These calculated values have been blurred a little, so none is exact.

For β-gallia-structured gallium oxide (100) with a silver (111) overlayer, the approximate r2SCAN+rVV10 with HSE06 band edges electron barrier is about 0.92 eV.
With the approximate r²SCAN functional, the segregation energy per defect for the W Σ19(116) GB with B_i at site 1 works out to -3.98 eV.
Estimated segregation energy (from the interior of Si0.5Ge0.5) for substitutional Se on Ge or Si sites at the Si₀.₅Ge₀.₅/Ge(001) interface (1.55×10¹⁴ per cm²) (remark: the alloy is an ordered stand-in) (approximate r²SCAN): 0.06 eV.
For a system consisting of a-Ti₀.₅₀(Si,Ge)0.50/Si₀.₅Ge₀.₅ contact sample no. 10 with C_Ge at film site no. 11 (6 Ti + 2 Si coordination), the approximate HSE06 (VASP, unrelaxed, k points: 2) shift of the electron barrier is 0.07 eV.
For Vac_Sc-mediated Sn_Sc diffusion in bixbyite scandium(III) oxide (-2 charge state), the approximate r²SCAN migration barrier (in all three dimensions) is about 2.76 eV.
We consider I41/amd ZrSiO4(110) on Pnma Ca2Ge(100), for which the approximate r2SCAN+rVV10 work of separation is 0.7 J/m².
Approximate r²SCAN segregation energy at the deepest site for a solid solution of zirconium in titanium at a temperature of 550 K: about 0.08 eV.
The predicted migration barrier (within the (0 0 1) plane) for migration of the B interstitial in 4H-carborundum (+3 charge state), using approximate r²SCAN, is 1.12 eV.
